Task: estimate the ML-r²SCAN result for Co3GeN8ReZn3 (R3m).
Answer: shear modulus of elasticity 72 GPa

Task: estimate the ML-r²SCAN result for B3C3Sc (P-62m).
Answer: shear modulus of elasticity 113 GPa